Machine-learning estimates, not calculations

Compound	Symmetry	System	Theory	Remark	Result
c-boron nitride	-	substitutional germanium on the boron site next to substitutional tin on the boron site	ML-predicted DFT-HSE06	shallow levels aren't counted	charge-state transition level (+2/0) under the CBM 1.53 eV
HfO2 (hafnium oxide)	#29	substitutional zirconium on the hafnium site next to an iron interstitial defect	surrogate DFT-HSE06	shallow levels aren't counted	charge-state transition level (+3/+2) under the CBM 4.22 eV
Si2N2O	Cmc21	Cd on Si's site next to interstitial Fe	ML-predicted DFT-HSE06	shallow levels aren't counted	charge-state transition level (-1/-2) under the CBM 1.42 eV
rutile titanium dioxide	#136	copper interstitial defect next to a manganese interstitial defect	ML-predicted DFT-HSE06	shallow levels aren't counted	charge-state transition level (+2/+1) under the CBM 0.56 eV
low quartz (silica)	-	substitutional carbon on the oxygen site next to a silicon vacancy	estimated DFT-HSE06	shallow levels aren't counted	charge-state transition level (0/-1) under the CBM 3.2 eV